Nb4SiSn2S [P-6m2]
functional: ML-r2SCAN
vF,rms: 4.51 ×10⁵ m/s

Bi2OSe2(10-1) [C2/m], from the bulk band edges
functional: ML-r2SCAN+rVV10
conduction band minimum below the vacuum level: 4.06 eV

NbLa2PN [P21/m]
functional: ML-r2SCAN
spectral reflectance R(λ) at 633 nm: 40.0 %

Al2Ti4S [C2/m]
functional: ML-r2SCAN
DOS at EF: 0.679 per eV per atom